| Formula | Symmetry | Case | Method | Remark | Result |
|---|---|---|---|---|---|
| Ba2BiV3O11 | P-1 | vanadium antisite on the bismuth site | ML-r²SCAN with HSE06 band edges | further charges may be stable | (0/−) level relative to the valence band maximum 3.4 eV |
| Bi2FePrO6 | Cm | - | ML-r²SCAN+U, with HSE06's ε∞ | - | static εr 36 |
| Ra2La2O5 (100) | P21/c | - | ML-r²SCAN | - | specific surface energy 0.6 J m-2 |
| Rb2Zn5P4 | Cmcm | rubidium vacancy diffusion, ion charge: 2, path: the easiest | ML-r²SCAN on a learned potential's paths | - | barrier height for migration 0.7 eV |
| AgPdTe4 (100) | C2/m | - | ML-RPBE | - | energy of adsorption of OH (GGA-RPBE) 0.9 eV |
| non-crystalline Si12.3Al10.8Y9.4Ta3.6O63.9 | - | - | an ML model of a learned potential | - | specific mass 3.9 g/cm³ |
| BaYCuS3 | Cmcm, no. 63 | Cu-site Tb | ML-HSE | further charges may be stable; 4f levels left out | (+/0) level relative to the valence band maximum 2.1 eV |
| RbLuPtTeO7 | Ima2 | (110) surface | ML-r²SCAN | - | ionisation energy 4.7 eV |
| Cs6Pb5InBr18 | P21 | - | ML-HSE | - | predicted energy gap 0.8 eV |
| HfW6Se14Cl12 | C2/m | - | ML-r²SCAN+D4 | - | bulk elastic modulus 20 GPa |
| In2Al3Ge10P5 | Pmm2 | - | ML-r²SCAN | - | shear modulus μ 49 GPa |
| OsB2 on 6H-SiC(000-1) | - | - | ML-r²SCAN | - | energy per unit interface area 1.9 J m-2 |
| Sr2CuZnO2Se2 | P3m1 | copper vacancy diffusion, path: the easiest | ML-r²SCAN on a learned potential's paths | - | barrier height for migration 0.9 eV |
| Re3CN | P63/mmc | - | ML-r²SCAN | - | predicted energy gap 0.0 eV |
| RuP3 (100) | P-1 | from the bulk band edges | ML-r²SCAN | - | ionisation energy 5.4 eV |
| LaScTl3BiSe6 | P-1 | - | ML-r²SCAN+rVV10 | - | shear modulus μ 21 GPa |